Values estimated by a neural network for materials that may not exist (not simulated directly).

With ML-r2SCAN, we obtain for ZrPt2As(112) surface [Cmcm] a work function φ of 4.55 eV.

Calculations on P-3m1 PtTe2(0001) on I4/mmm OsAl2(101) with ML-r2SCAN+rVV10 with HSE06 band edges (remark: this method failed a lab check) yield an n-type Schottky barrier height of 0.82 eV.

Calculations on an Al-for-Zn substitution in Zn2SnO4 [P4_122] (at the allowed chemical potentials that minimize its formation energy) with ML-r2SCAN with HSE06 band edges (remark: further charges may be stable) yield a midgap formation energy of -1.10 eV.

Calculations on the junction between β-Ga2O3 and β-Al0.75In0.5Ga0.75O3, pseudomorphic on β-AlIn0.25Ga0.75O3(010) with an ML model of a dielectric-dependent hybrid + SOC (remark: this method failed a lab check) yield a valence band lineup (β-Ga2O3 measured from β-Al0.75In0.5Ga0.75O3) of -0.08 eV.

With ML-r2SCAN and HSE06, we obtain for Ti2NbGaSe2O12 [P1] a static relative permittivity of 24.1.

Calculations on La3Ta2V6N8 [P-43m] with ML-r2SCAN yield an intrinsic resistivity at 300 K of 73 μΩ-cm.

Calculations on a film of CdZnTe2(100) (P-4m2) [zincblende (110)] on CdGeAs2(100) (I-42d) with ML-r2SCAN+rVV10 (remark: this method failed a lab check) yield a work of separation W_sep of 0.58 J/m^2.

Calculations on Ca4Mn2WS6O2 [Immm] with ML-r2SCAN+U yield a shear elastic modulus of 39.5 GPa.

Calculations on a Li-for-Hg substitution in Mg2HgS3 [Fdd2] with ML-r2SCAN with HSE06 band edges (remark: further charges may be stable) yield a (0/-1) thermodynamic transition level above the valence band edge of 0.68 eV.

Calculations on Y72B28 metallic glass (at.%) with ML-r2SCAN (remark: a learned potential made the glass) yield a formation energy of -0.05 eV/atom.

With ML-r2SCAN+rVV10 with HSE06 band edges, we obtain for a RuO2(110) contact to ML phosphorene (remark: this method failed a lab check) an n-type Schottky barrier height of 0.35 eV.

With ML-r2SCAN, we obtain for La3Cu2Al4 [C2/m] a plasma frequency of 2.68 eV.

With ML-r2SCAN, we obtain for a neutral La monovacancy in La2Co2Zn [Immm] (La-rich conditions) an energy of formation of 1.84 eV.

Calculations on the interface between Ca(001) and olivine-structured BeAl2O4(101) with ML-r2SCAN+rVV10 with HSE06 band edges yield an n-type Schottky barrier height of 3.22 eV.

With ML-r2SCAN+rVV10 with HSE06 band edges, we obtain for a film of W(111) (Im-3m) on BaZrO3(100) (Pm-3m) (remark: this method failed a lab check) an n-type Schottky barrier height of 1.22 eV.

Calculations on Pb2MnTeO6 [C2/m] with ML-r2SCAN yield a me* of 0.53 m0.